Estimates from a network trained on simulations for known or invented materials (not simulated directly):

junction between Ge and Al$_{0.3125}$Ga$_{0.6875}$As$_{0.75}$Sb$_{0.25}$, strained to Ge (001)
functional: ML-HSE06 + SOC
remark: this method failed a lab check
barrier height for holes going from Ge to Al$_{0.3125}$Ga$_{0.6875}$As$_{0.75}$Sb$_{0.25}$: 0.4 eV

orthorhombic CaBi$_2$Ta$_2$O$_9$ (space group #36)
functional: ML-HSE06 hybrid DFT
ε$_{inf}$: 4.8

tetragonal AgIn$_2$AsS$_2$ (space group #119), Mn$_{In}$ center, growth conditions giving the lowest defect formation energy
functional: ML-r2SCAN+rVV10 with HSE06 band edges
remark: further charges may be stable
defect formation energy with E$_F$ halfway between the VBM and CBM: 0.9 eV

Sr2BiEuO4 (space group P4/mmm)
functional: ML-r2SCAN meta-GGA
incompressibility: 84 GPa

orthorhombic LaYPt$_{10}$ (space group #47)
functional: ML-r2SCAN meta-GGA
modulus of elasticity in shear: 79 GPa

Ti solute in Mo at 600 K
functional: ML-r2SCAN meta-GGA
ΔG$_{seg}$ (bulk → GB): -0.1 eV

(013) orthorhombic Mg₆IrBi₂ surface (space group Immm, no. 71)
functional: ML-r2SCAN+rVV10
work function Φ: 3.7 eV

cubic CaMgZrIr (space group #216)
functional: ML-r2SCAN meta-GGA
ω$_p$: 3.5 eV

Ta$_2$Si(101)/La$_2$Sn$_2$O$_7$(100)
functional: ML-r2SCAN+rVV10 with HSE06 band edges
remark: this method failed a lab check
n-type Schottky barrier height: 0.4 eV

4H-SiC/a-In$_{0.8}$Ga$_{0.2}$O$_{1.5}$ interface
functional: ML-r2SCAN with hybrid band edges
remark: a learned potential made the glass; this method failed a lab check
barrier height for electrons going from 4H-SiC to In$_{0.8}$Ga$_{0.2}$O$_{1.5}$: -1.8 eV

amorphous Zn$_{16.4}$Sn$_{12.3}$Ta$_{8.6}$O$_{62.6}$
functional: ML-r2SCAN+rVV10
remark: a learned potential made the glass
dens.: 6.8 g/cm³

(100) cubic HfSn$_6$S$_8$ surface (space group #225)
functional: ML-r2SCAN meta-GGA
E$_{surf}$: 0.2 J/m^2

RbDyO$_2$(0001)/AlGaN$_2$(010) [wurtzite (10-10)] junction
functional: ML-r2SCAN+rVV10 with HSE06 band edges
remark: 4f levels left out
barrier height for holes going from RbDyO$_2$ to AlGaN$_2$: 2.8 eV

amorphous InNH (atomic ratio In:N:H = 45:45:10, ρ = 2.984 g/cm³)
functional: ML-r2SCAN meta-GGA
remark: a learned potential made the glass
ε(0): 18

Hf2Ti6C3N4 (space group P4332), (111) surface
functional: ML-r2SCAN meta-GGA
work function Φ: 4.0 eV

monoclinic Hg$_2$SO$_4$ (space group #13)
functional: ML-HSE06 hybrid DFT
estimated electronic band gap: 3.3 eV